Machine-learning estimates, not calculations

Task: estimate the ML-estimated r2SCAN+rVV10 result for the Ti5Si3(10-11)/HfSe3(001) interface (remark: this method failed a lab check: work of separation).
Answer: work of separation W_sep 2.69 J/m²

Q: What does ML-estimated r2SCAN+rVV10 give for the VP(10-10)/Mg2SiO4(100) interface (remark: this method failed a lab check: work of separation)?
A: The work of separation W_sep is 0.53 J/m².

Q: What does ML-estimated r2SCAN+rVV10 give for P-6m2 ZrTe(10-10) on P42/n Zr3Ge(100)?
A: The work of separation W_sep is 1.92 J/m².

Task: estimate the ML-estimated r2SCAN+rVV10 result for Im-3m Mo(100) on R-3m RbLaS2(0001) (remark: this method failed a lab check: work of separation).
Answer: work of separation W_sep 0.22 J/m²